Estimates, from a fitted model

Columns: ML-estimated volume per atom [Å³/atom]; ML-estimated highest phonon frequency [cm⁻¹]
Ti2CsP3O12 13.5 1210
AuMo6Ni6 13.4 294
Ca2PHN2 (Pnma) 14.7 2131
Na2Mg(CrO4)2·2H2O 11.2 2038
Bi2Ag3Nb3Rb8S16 28 428
YH3CSO7 10.7 2805
BiNdCaSrO6 14.7 648
W2GdGe2 18.1 290